Within ML-r2SCAN+rVV10, amorphous Hf76W24 oxide (remark: a learned potential made the glass) is found to have a formation energy of -3.3 eV/atom.
CsAgZnS2 in Cmme was studied in ML-DFT-r2SCAN, where its electronic permittivity by r2SCAN equals 4.6.
Zn_i migration in GaSb3SnZn in I-42d (ion charge: 3, path: the easiest) was studied in ML-HSE06 on a learned potential's paths, where its migration barrier equals 0.5 eV.
Within ML-r2SCAN+rVV10, an AuCa4(001) slab in I4/mmm is found to have a surface energy of 0.5 J/m2.
Within ML-r2SCAN on a learned potential's paths, B diffusion via vacancies in MgB2 (magnesium diboride) in P6/mmm (path: the easiest) is found to have a migration barrier of 2.1 eV.
a two-layer BaSb2Cl12 slab was studied in ML-r2SCAN+rVV10 (remark: this method failed a lab check), where its work of separation equals 0.21 J/m².
Within ML-DFT-r2SCAN, C2Ca2GaN5 in R3m (temperature: 300) is found to have a mean lattice thermal conductivity with one isotope of each element at 300 K by the Boltzmann equation in r2SCAN of 4 W/(m K).
IrO3Sr in P6322 was studied in ML-DFT-r2SCAN, where its bulk modulus equals 106 GPa.
Within ML-r2SCAN+rVV10 with HSE06 band edges, a film of NiAl(110) (Pm-3m) on GaGeTe(0001) (R-3m) (remark: this method failed a lab check) is found to have an electron barrier of 0.4 eV.
Within ML-DFT-r2SCAN, Al2SbV4Y2 in P4/nmm is found to have a shear modulus of 47 GPa.
La2GaF9 in P-3m1 was studied in ML-DFT-HSE06, where its predicted band gap equals 9.1 eV.
SrSc2O4 in I41/a was studied in ML-r2SCAN+U, where its electron effective mass equals 1.4 m_e.
Within ML-DFT-r2SCAN, MgTaZr in Cmme is found to have a formation energy of 0.0 eV/atom.
a Bi12MoSSb11Te35(011) slab in P1 was studied in ML-r2SCAN+rVV10, where its surface energy equals 0.3 J/m2.
Within ML-r2SCAN with HSE06 band edges, Mo_As in As4Mg2SiSn in I-4 (under the most favorable growth conditions for the defect) (remark: further charges may be stable) is found to have a formation energy with Fermi level in mid gap of 3.9 eV.
Within ML-DFT-r2SCAN, HfPd2Zn3 in P4mm is found to have a predicted band gap of 0.0 eV.
Within ML-DFT-HSE06, CsK3LuO11Tl15 in P1 is found to have a predicted band gap of 1.6 eV.
Cl8Mg3Mn in P21 was studied in ML-r2SCAN+rVV10, where its hole mass equals 7 m_e.
Within ML-DFT-r2SCAN, a NiO6PtY2(011) slab in P21/c is found to have a surface energy of 1.7 J/m2.
Mn on Li's site in LiBa2ReN4 in P21/m was studied in ML-r2SCAN with HSE06 band edges (remark: further charges may be stable), where its transition level above valence band (+1/0) equals 2.6 eV.
Within ML-DFT-HSE06, O9PdV4 in P4/n is found to have an electronic permittivity of 5.5.
The (100) surface of BaAl2F8 in P4/mnc was studied in ML-DFT-r2SCAN, where its ionization potential equals 9.4 eV.
Li_i in AsCd2Ge2P3 in C2 was studied in an ML model of the study of a defect (r2SCAN, against HSE06's band edges) (remark: further charges may be stable), where its defect's formation energy in mid-gap, under the growth that favours it equals 0.7 eV.
Within ML-r2SCAN+rVV10, monolayer TiS3 on PdTe2 is found to have a unrelaxed work of separation of 0.3 J/m².